Machine-learning estimates, not calculations

With surrogate HSE06, we obtain for Sr migration by the vacancy mechanism in Si (space group Fd-3m) (diamond-cubic, on Si's site, paired with a vacancy of Si, charge -2) a migration barrier of 2.57 eV.

Calculations on a pair made of an Y-on-Ga substitution and an Ag-on-Ga substitution in GaN (gallium nitride) with ML-HSE06 yield a binding energy (positive if they attract) (Fermi level at the valence band's top) of 0.05 eV.

With ML-estimated HSE06, we obtain for a pair made of a vanadium interstitial and a Si vacancy in 4H-SiC (space group P63mc) a binding energy (positive if they attract) (v_Si(-2) + vanadium_i(0) → v_Si–vanadium_i(-2)) of 4.88 eV.

With ML-estimated HSE06, we obtain for a pair made of an In vacancy and a Ga-on-In substitution in InP (indium phosphide) a binding energy (positive if they attract) (Fermi level at the conduction band's bottom) of -0.02 eV.

Calculations on interstitial Co next to interstitial W in 2H-WS2 (space group P63/mmc) with surrogate HSE06 (remark: shallow levels aren't counted) yield a transition level below conduction band (+3/+2) of 1.36 eV.

With ML-predicted HSE06, we obtain for a pair made of a Sn-on-Ti substitution and a Cu-on-Sr substitution in tetragonal SrTiO3 a binding energy (positive if they attract) (Cu_Sr(-1) + Sn_Ti(0) → Cu_Sr–Sn_Ti(-1)) of 0 eV.

Calculations on I migration by the interstitial mechanism in HfO2 (space group Pca21) (polar orthorhombic, charge -1) with estimated r2SCAN yield a migration barrier of 1.14 eV.

With ML-predicted r2SCAN, we obtain for diffusion of the Ni_Zn-V_Zn complex in zinc blende ZnS (space group F-43m) (charge state 0) a migration barrier of 1.58 eV.

With estimated HSE06, we obtain for a pair made of a Fe interstitial and a W-on-B substitution in c-BN a binding energy (positive if they attract) (W_B(+2) + Fe_i(+1) → W_B–Fe_i(+3)) of -0.71 eV.

With ML-HSE06, we obtain for a pair made of an O interstitial and a Be interstitial in beta-Si3N4 a binding energy (positive if they attract) (Be_i(0) + O_i(-2) → Be_i–O_i(-2)) of 0.86 eV.

With ML-r2SCAN, we obtain for interstitial Fe diffusion in rutile GeO2 (space group P42/mnm) (charge state 0) a migration barrier of 0.35 eV.

With ML-predicted HSE06, we obtain for a pair made of a Cu interstitial and an I-on-O substitution in orthorhombic Si2N2O (space group Cmc21) a binding energy (positive if they attract) (I_O(+1) + Cu_i(+2) → I_O–Cu_i(+3)) of -1.09 eV.

Calculations on a pair made of a Re-on-Ga substitution and a C-on-As substitution in GaAs (gallium arsenide) with estimated HSE06 (remark: shallow levels aren't counted) yield a transition level above valence band (0/-1) of 1 eV.

Calculations on a pair made of a Ti-on-Zn substitution and a Ti-on-Zn substitution in ZnO (zinc oxide) with estimated HSE06 (remark: shallow levels aren't counted) yield a transition level above valence band (+4/+3) of 1.46 eV.

With ML-estimated HSE06, we obtain for a pair made of a Zn vacancy and a Hf-on-Zn substitution in monoclinic InGaZnO4 (indium gallium zinc oxide) (space group P2/m) (chemically ordered alloy) a binding energy (positive if they attract) (Hf_Zn(+2) + v_Zn(0) → Hf_Zn–v_Zn(+2)) of 0.57 eV.

With ML-HSE06, we obtain for interstitial Cr next to interstitial Cr in theta-Al2O3 (space group C2/m) (remark: shallow levels aren't counted) a transition level above valence band (0/-1) of 6.45 eV.

Calculations on diffusion of the Br_O-V_O complex in α-quartz SiO2 (space group P3221) (charge state +1) with ML-r2SCAN yield a migration barrier of 4.79 eV.

With ML-predicted HSE06, we obtain for a pair made of a Se-on-O substitution and a Na-on-In substitution in bixbyite In2O3 (space group Ia-3) (remark: shallow levels aren't counted) a transition level above valence band (+2/0) of 1.69 eV.

Calculations on S on O's site next to interstitial Li in rutile TiO2 (space group P42/mnm) with ML-predicted HSE06 (remark: shallow levels aren't counted) yield a transition level above valence band (+7/+5) of 1.11 eV.

Calculations on a pair made of a Zn-on-Zr substitution and a Ta-on-Zr substitution in monoclinic ZrO2 with estimated HSE06 (remark: shallow levels aren't counted) yield a transition level above valence band (0/-1) of 1.03 eV.

Calculations on interstitial Be diffusion in bixbyite Sc2O3 (space group Ia-3) (charge state +2) with estimated r2SCAN yield a migration barrier of 1.66 eV.

Calculations on diffusion of the Sb_Ga-V_Ga complex in GaP (gallium phosphide) (charge state -1) with ML-r2SCAN yield a migration barrier of 2.33 eV.

Calculations on interstitial Mn diffusion in Ge (charge state +3) with surrogate r2SCAN yield a migration barrier of 0.65 eV.

Calculations on a pair made of a Na-on-Al substitution and a Cl-on-N substitution in AlN (aluminum nitride) with estimated HSE06 yield a binding energy (positive if they attract) (between neutral defects) of 9.54 eV.